Ag2Pt6LuNaB2 [Amm2]
functional: ML-r2SCAN
energy of formation: -0.55 eV/atom

iron(110) bonded to aluminum nitride (11−20) (wurtzite structure)
functional: ML-r2SCAN+rVV10
remark: this method failed a lab check
work of separation: 2.48 J/m²